Crystal  Functional  Remark  Formation energy [eV/atom]
Zr<sub>0.82</sub>B<sub>0.18</sub> metallic glass  ML-DFT-r2SCAN  a learned potential made the glass  -0.06
amorphous Hf34Si27W21Ta18 oxynitride with 9% N  ML-r2SCAN+rVV10  a learned potential made the glass  -2.85
a-Se<sub>0.51</sub>Ge<sub>0.39</sub>Te<sub>0.1</sub>  ML-r2SCAN+rVV10  a learned potential made the glass  -0.14
a-P<sub>0.49</sub>Zr<sub>0.39</sub>B<sub>0.12</sub>O<sub>x</sub>  ML-r2SCAN+rVV10  a learned potential made the glass  -2.93